Estimates, from a fitted model

Columns: ML-estimated bandgap [eV]; ML-estimated heat conductivity [W/mK]; ML-estimated bulk modulus [GPa]
K0.04Rb0.96H is 4.73 2.1 10.5
BaAlFeS3F2 is 1.89 1.7 53
CdCu2SiSe4 is 1.93 1.4 69
BaBi2S4 is 1.32 0.68 31.0
InSiSe is 1.48 7.7 37.1
Sr7(GeS3)5 is 3.04 1.4 43.5
Cd0.7Be0.3As2 is 1.18 2.1 57
Fe0.02Sb0.98Cl5 is 2.58 1.2 8.1